compound; space group; theory; remark; result
K5AgO2Cl2; #65; ML-r2SCAN+rVV10; -; electron effective mass m* 0.73 m_e
Zr2CoRhAs2; #6; ML-r²SCAN; -; predicted band gap 1.19 eV
a-Ge19Ga44Te20Se17; -; ML-r2SCAN with HSE06's shift; "a learned potential made the glass; this method failed a lab check"; predicted optical band gap Eg from the Tauc plot 0.86 eV
Sr in Pt at 500 K; -; ML-r²SCAN; -; segregation free energy at grain boundaries (ΔF_seg) -1.53 eV